{"compound": "Pd8MgSe2", "space_group": "Cm", "method": "ML-r²SCAN", "resistivity times mean free path [×10⁻¹⁶ Ω m²]": 21.5}
{"compound": "Co3Cu6Ag3S4F8", "space_group": "Pmn21", "method": "ML-r²SCAN", "resistivity times mean free path [×10⁻¹⁶ Ω m²]": 112}
{"compound": "intermetallic Ba5InGa2", "space_group": "I4/mcm", "method": "ML-r²SCAN", "resistivity times mean free path [×10⁻¹⁶ Ω m²]": 55.8}
{"compound": "intermetallic Ba3In2Sn7", "space_group": "R-3m", "method": "ML-r²SCAN", "resistivity times mean free path [×10⁻¹⁶ Ω m²]": 23.2}
{"compound": "TaNbCSe2", "space_group": "P3m1", "method": "ML-r²SCAN", "resistivity times mean free path [×10⁻¹⁶ Ω m²]": 34.7}
{"compound": "yttrium palladium selenide Y5PdSe4", "space_group": "C2/m", "method": "ML-r²SCAN", "resistivity times mean free path [×10⁻¹⁶ Ω m²]": 28.8}
{"compound": "yttrium gold zinc phosphide Y2Au4Zn3P", "space_group": "P-4m2", "method": "ML-r²SCAN", "resistivity times mean free path [×10⁻¹⁶ Ω m²]": 15.5}
{"compound": "Ba2La4P3O2", "space_group": "I4/mmm", "method": "ML-r2SCAN+rVV10", "resistivity times mean free path [×10⁻¹⁶ Ω m²]": 39.7}
{"compound": "intermetallic NbMnPdAl", "space_group": "F-43m", "method": "ML-r²SCAN", "resistivity times mean free path [×10⁻¹⁶ Ω m²]": 17.8}
{"compound": "Al6V4Si12Ir3Ru9", "space_group": "Amm2", "method": "ML-r²SCAN", "resistivity times mean free path [×10⁻¹⁶ Ω m²]": 35.4}
{"compound": "intermetallic Cr2IrPt", "space_group": "Pmma", "method": "ML-r²SCAN", "resistivity times mean free path [×10⁻¹⁶ Ω m²]": 11.2}
{"compound": "intermetallic La2Pt6Al", "space_group": "C2/m", "method": "ML-r²SCAN", "resistivity times mean free path [×10⁻¹⁶ Ω m²]": 21.2}